Task: estimate the ML-r2SCAN+rVV10 result for the (001) surface plane of orthorhombic Ca₂Au₂Sb in Immm, No. 71.
Answer: specific surface energy 0.85 J m-2

Q: What does ML-r2SCAN+U give for the (011) surface plane of monoclinic BaCu₃Ni₄(P₂O₇)₄ in P2, No. 3 (from the bulk band edges)?
A: The VBM depth below vacuum is 6.92 eV.

Task: estimate the ML-r2SCAN+rVV10 result for In(101) on Sr-ended SrZrO3(101) (orthorhombic perovskite structure) (remark: this method failed a lab check).
Answer: reversible work per unit area to separate the interface into two free surfaces 0.77 J m-2

Q: What does ML-r2SCAN+U give for triclinic Mg₂₂FeNiO₂₄ in P1̄, No. 2?
A: The ΔH_f is -2.90 eV/atom.

Task: estimate the ML-HSE06 result for monoclinic ordered Sn₁.₇₅Si₀.₂₅O in C2, No. 5.
Answer: estimated energy band gap 0.26 eV

Q: What does ML-HSE06 give for triclinic Cu₂HgGeS₄ in P1, No. 1?
A: The estimated energy band gap is 1.25 eV.

Q: What does ML-r2SCAN+rVV10 with HSE06 band edges give for potassium hexachloropalladate(IV) (111) (Fm3̄m) on a 6H silicon carbide (0001)A substrate, lattice match 2?
A: The hole barrier from K₂PdCl₆ into SiC is -0.49 eV.

Task: estimate the ML-r2SCAN+rVV10 result for amorphous 43.6ZrO₂-21.2Nb₂O₅-35.2TiO₂ (mol%) (remark: a learned potential made the glass).
Answer: Young's modulus (Y) 108 GPa

Task: estimate the ML-r2SCAN result for orthorhombic GdMnFeO₅ in Pbam, No. 55.
Answer: m_h 2.97 m₀

Q: What does ML-r2SCAN+rVV10 with HSE06 band edges give for a S-on-P substitution in monoclinic Al₃SbP₂ in Cc, No. 9 (under the most favorable growth conditions for the defect) (remark: further charges may be stable)?
A: The formation energy with the Fermi level at midgap is 0.33 eV.

Task: estimate the ML-r2SCAN result for orthorhombic Ba₈Li₃N₈ in Fmm2, No. 42.
Answer: ΔH_f -0.53 eV/atom

Q: What does ML-r2SCAN+U give for CaVAc2O7 in P21/c?
A: The m_e* is 13.6 m₀.

Task: estimate the ML-r2SCAN result for Ag and Hg on each other's sites in CaAg11Hg in C2/m (charge: 0).
Answer: defect formation energy E_form of a closely spaced antisite pair -0.11 eV

Q: What does ML-r2SCAN give for a dilute Te impurity in hexagonal Nb in P6/mmm, No. 191?
A: The solution energy E_sol (elemental solute reference) is -0.66 eV.

Task: estimate the ML-r2SCAN+rVV10 result for hexagonal BaBi₂TeP₅ in P6/mmm, No. 191 (remark: without LO-TO splitting).
Answer: highest Γ-point phonon frequency 434 cm^-1

Q: What does ML-r2SCAN give for titanium nitride on a Ga₂AsSb(001) substrate?
A: The areal energy density of the interface is 1.68 J m-2.